Machine-learning estimates

orthorhombic BiAg5 [Cmmm, orthorhombic] / ML-r2SCAN / real relative permittivity (n² − k²) at 633 nm -13